Estimates, from a fitted model

# ML-estimated thermal conductivity [W/mK]; ML-estimated bulk modulus K [GPa]; ML-estimated Debye characteristic temperature [K]; ML-estimated linear thermal expansion coefficient [10⁻⁶/K]; ML-estimated melting point [K]
In₀.₂Al₀.₈S [Pnnm], 3.1, 35, 280, 14.5, 1194
BeSi5S, 19, 90, 610, 5.3, 1440
Cs3 Sb3 Y1, 0.59, 17, 130, 27.0, 1076
AgF₀.₉H₀.₁, 0.73, 61, 170, 23.6, 715
Ga₁.₇₅In₀.₂₅S₃, 1.7, 44, 290, 9.2, 1328
Cl2 Ni1 O6 S2 Sr2, 1.6, 45, 320, 16.8, 1118
As1 Li2 Pd1, 25, 75, 290, 21.8, 1176
Ba2 Eu3 Sb4 [P2₁/c], 1.0, 35, 170, 16.1, 1644